# Values estimated by a neural network for possibly hypothetical materials (not first-principles results)

formula; theory; remark; electron barrier from the first layer into the second [eV]
SrZrO3/Sr0.5Pb0.5ZrO3 on NdScO3(001); an ML model of a dielectric-dependent hybrid with spin–orbit coupling; this method failed a lab check; -0.39
KNbO3/PbSnO3 on SrTiO3(001); an ML model of a dielectric-dependent hybrid with spin–orbit coupling; this method failed a lab check; 0.79